Machine-learning estimates, not calculations

- monoclinic HfO2, interstitial Hf complexed with the N interstitial: ML-predicted hybrid DFT (HSE06) binding energy (positive if they attract) (Hf_i(+4) + N_i(+1) → Hf_i–N_i(+5)) -0.47 eV
- 4H-SiC, Ge on the Si site complexed with Se on the C site: estimated hybrid DFT (HSE06) binding energy (positive if they attract) (Fermi level at mid-gap) -0.07 eV
- wurtzite GaN (space group P63mc, No. 186), Sc_i migration, q=+3: estimated DFT (r2SCAN) migration barrier 1.51 eV
- monoclinic ZrO2 (space group P21/c, No. 14), Cl on the O site complexed with S on the O site: ML-estimated hybrid DFT (HSE06) (remark: shallow levels aren't counted) transition level above valence band (+5/+3) 1.31 eV